Surrogate-model predictions.

At the ML-r2SCAN+U level, YWO₃ in Pnma shows a highest phonon frequency of 686 cm-1.
At the ML-r2SCAN+U level, Ba₂AcV₃O₈ in C2 shows a highest phonon frequency of 724 cm-1.